Surrogate-model predictions for real and hypothetical materials:

| Compound | Method | Result |
|---|---|---|
| Fm-3m BaO(100) on Fm-3m ZrO2(110) | ML-r2SCAN+rVV10 with HSE06 band edges | ΔEv (BaO relative to ZrO2) 0.5 eV |
| orthorhombic CaSO4 (100)/trigonal BiPO4 (10-10) | ML-r2SCAN+rVV10 with HSE06 band edges | ΔEv (CaSO4 relative to BiPO4) 0.1 eV |